Machine-learning estimates, not calculations

We ran estimated r²SCAN on W migration by the interstitial mechanism in Al2O3 (R-3c) (corundum, charge 0) and found that its migration barrier is 2.63 eV.